Task: estimate the ML-r2SCAN result for Sr3Ni2Po3 in C2/m, monoclinic.
Answer: Young's modulus 50 GPa